To the reader: each result here is what a machine-learned model estimates the named functional would give, not a calculation or measurement. Some random noise has been added.

In this work, the energy of segregation (dopant at the optimal interface site minus dopant in the semiconductor) for the AuCu/Ge(001) heterointerface hosting Zn on a host lattice site (remark: an idealized interface) at the surrogate r2SCAN level is about -1.0 eV.
The surrogate HSE06 value of the neutral binding energy (referenced to the two isolated neutral defects, positive if pairing is favoured) for a pair of adjacent defects in bulk 2H-WS2 comprising one As atom in place of a host W atom and Te on the S sublattice is about 0.4 eV.
Estimated separation energy per unit area (after relaxation, impurity kept on the side that minimizes the energy) for Ag(111) deposited over an amount of Al equivalent to 1/2 ML on baddeleyite-type HfO2(001) (remark: not checked against measurements) (surrogate r2SCAN): 1.1 J/m².
Here the neutral complex binding energy for substitutional Si on the Al site and the Pd interstitial in adjacent positions in the LaAlO3 (R-3c) lattice is given by surrogate HSE06 as about 0.7 eV.
For vanadium substituting for N immediately neighbouring an extra Ru atom between lattice sites in Si2N2O (Cmc21), surrogate HSE06 gives the neutral-state binding energy as 2.6 eV.
Next is the Ir(111)/B-type pentoxide-type Ta2O5(111) interface with 4.0 atoms of Cl per square nanometre (remark: not checked against measurements), where surrogate r2SCAN puts the relaxed work of separation (impurity left on the energetically preferred surface) at about 0.0 J/m2.
The table lists the surrogate HSE06 defect-pair binding energy for one Cr atom in place of a host Sc atom directly beside an interstitial F atom in Sc2O3 (Ia-3) (remark: all defects neutral) as 2.16 eV.
This section concerns the defect in Si (Fd-3m) made by adding an interstitial F atom to the vacancy-dopant cluster CV (remark: all defects neutral), whose stepwise interstitial binding energy in surrogate HSE06 is 3.1 eV.
For the centre in germanium resulting from the capture of interstitial Ti by a vacancy, we find the surrogate HSE06 pair stabilization energy (energy saved by combining two neutral defects into a neutral complex) to be 3.14 eV.
We consider an interstitial Sc atom next to substitutional Cd on the Ga site in InGaZnO4, for which the surrogate HSE06 defect-pair binding energy (all species neutral, positive for attraction) is 3.7 eV.
